monoclinic AcAlTe₂ in Pm, no. 6, at a temperature of 300 K by ML-r2SCAN+rVV10 -> isotopically pure lattice thermal conductivity 3.4 W m⁻¹ K⁻¹
monoclinic Ba₂Ge₄Se₁₁S₂ in P2₁/m, no. 11, at a temperature of 300 K by ML-r2SCAN+rVV10 -> isotopically pure lattice thermal conductivity 0.52 W m⁻¹ K⁻¹
triclinic Ba₂₄UMo₇O₄₈ in P1̄, no. 2, at a temperature of 300 K by ML-DFT-r2SCAN -> isotopically pure lattice thermal conductivity 1.02 W m⁻¹ K⁻¹
tetragonal Ba₄Si₃O₁₀ in I4/mmm, no. 139 by ML-DFT-r2SCAN -> isotope-pure κph at T = 300 K, averaged over directions (BTE, r2SCAN) 3.5 W m⁻¹ K⁻¹
monoclinic ordered Hf₀.₅Ti₀.₅S₂ in P2₁, no. 4, at a temperature of 300 K by ML-DFT-r2SCAN -> isotopically pure lattice thermal conductivity 4.8 W m⁻¹ K⁻¹
tetragonal Na₆CrH₇Se in I4̄m2, no. 119, temperature: 300 by ML-DFT-r2SCAN -> isotope-pure κph at T = 300 K, averaged over directions (BTE, r2SCAN) 2.05 W m⁻¹ K⁻¹
triclinic K₂ZrSi₂O₇ in P1̄, no. 2, at a temperature of 300 K by ML-DFT-r2SCAN -> isotopically pure lattice thermal conductivity 2.20 W m⁻¹ K⁻¹
CoPtGa2O6 in Pnnm, at 300 K by ML-DFT-r2SCAN -> isotopically pure lattice thermal conductivity 12.5 W m⁻¹ K⁻¹
rhombohedral ordered Sr₃As₀.₅P₁.₅ in R3, no. 146, at a temperature of 300 K by ML-r2SCAN+rVV10 -> isotopically pure lattice thermal conductivity 1.99 W m⁻¹ K⁻¹
rhombohedral CsTi₂(AsO₄)₃ in R3̄c, no. 167, at a temperature of 300 K by ML-DFT-r2SCAN -> isotopically pure lattice thermal conductivity 1.82 W m⁻¹ K⁻¹
trigonal Al₄Rh₂O₉ in P3̄c1, no. 165, temperature: 300 by ML-DFT-r2SCAN -> isotope-pure κph at T = 300 K, averaged over directions (BTE, r2SCAN) 23.8 W m⁻¹ K⁻¹
monoclinic BaSn₃S₆ in P2₁/m, no. 11, at a temperature of 300 K by ML-DFT-r2SCAN -> isotopically pure lattice thermal conductivity 1.22 W m⁻¹ K⁻¹
rhombohedral Ca₃H₂O₂ in R3̄m, no. 166, temperature: 300 by ML-r2SCAN+rVV10 -> isotope-pure κph at T = 300 K, averaged over directions (BTE, r2SCAN) 11.4 W m⁻¹ K⁻¹
monoclinic KFeVS₃ in P2₁/m, no. 11 by ML-DFT-r2SCAN -> isotope-pure κph at T = 300 K, averaged over directions (BTE, r2SCAN) 2.50 W m⁻¹ K⁻¹
triclinic Rb₂NiPd₂S₄ in P1, no. 1, temperature: 300 by ML-r2SCAN+rVV10 -> isotope-pure κph at T = 300 K, averaged over directions (BTE, r2SCAN) 1.47 W m⁻¹ K⁻¹
AlC2P in P-4m2 by ML-DFT-r2SCAN -> isotope-pure κph at T = 300 K, averaged over directions (BTE, r2SCAN) 270 W m⁻¹ K⁻¹
Ra2CaO3 in Immm, at 300 K by ML-DFT-r2SCAN -> isotopically pure lattice thermal conductivity 2.07 W m⁻¹ K⁻¹
Se5S in C2, temperature: 300 by ML-r2SCAN+rVV10 -> isotope-pure κph at T = 300 K, averaged over directions (BTE, r2SCAN) 1.45 W m⁻¹ K⁻¹
cubic RbK₂RhH₆ in Fm3̄m, no. 225, at a temperature of 300 K by ML-DFT-r2SCAN -> isotopically pure lattice thermal conductivity 4.3 W m⁻¹ K⁻¹
triclinic RbAu(IO₃)₄ in P1, no. 1, at a temperature of 300 K by ML-DFT-r2SCAN -> isotopically pure lattice thermal conductivity 0.92 W m⁻¹ K⁻¹
CsB6P5 in C2/m, temperature: 300 by ML-DFT-r2SCAN -> isotope-pure κph at T = 300 K, averaged over directions (BTE, r2SCAN) 8.0 W m⁻¹ K⁻¹
trigonal ScInTeO₆ in P321, no. 150 by ML-DFT-r2SCAN -> isotope-pure κph at T = 300 K, averaged over directions (BTE, r2SCAN) 8.1 W m⁻¹ K⁻¹
tetragonal K₆TaNbSe₈ in I4̄2d, no. 122, at a temperature of 300 K by ML-DFT-r2SCAN -> isotopically pure lattice thermal conductivity 0.33 W m⁻¹ K⁻¹
ScGaMo4O15 in P21/c by ML-DFT-r2SCAN -> isotope-pure κph at T = 300 K, averaged over directions (BTE, r2SCAN) 1.34 W m⁻¹ K⁻¹
triclinic Be₂BrClF₂ in P1, no. 1, at a temperature of 300 K by ML-DFT-r2SCAN -> isotopically pure lattice thermal conductivity 2.47 W m⁻¹ K⁻¹
monoclinic CsAsTe₂ in C2/c, no. 15, temperature: 300 by ML-r2SCAN+rVV10 -> isotope-pure κph at T = 300 K, averaged over directions (BTE, r2SCAN) 0.37 W m⁻¹ K⁻¹
K3Nb2Br9 in P63/mmc, at 300 K by ML-r2SCAN+rVV10 -> isotopically pure lattice thermal conductivity 0.38 W m⁻¹ K⁻¹
orthorhombic Cs₂MgZn₂Te₄ in Pnma, no. 62, temperature: 300 by ML-r2SCAN+rVV10 -> isotope-pure κph at T = 300 K, averaged over directions (BTE, r2SCAN) 0.54 W m⁻¹ K⁻¹
tetragonal Sr₂AlAsO₆ in I4/m, no. 87 by ML-DFT-r2SCAN -> isotope-pure κph at T = 300 K, averaged over directions (BTE, r2SCAN) 7.4 W m⁻¹ K⁻¹
tetragonal Ba₃Nb(O₂)₄ in I4̄2m, no. 121 by ML-DFT-r2SCAN -> isotope-pure κph at T = 300 K, averaged over directions (BTE, r2SCAN) 1.23 W m⁻¹ K⁻¹
BaTa2B4O12 in C2/c, at 300 K by ML-DFT-r2SCAN -> isotopically pure lattice thermal conductivity 2.98 W m⁻¹ K⁻¹
Ac3O4I in P4/mmm, at 300 K by ML-DFT-r2SCAN -> isotopically pure lattice thermal conductivity 4.2 W m⁻¹ K⁻¹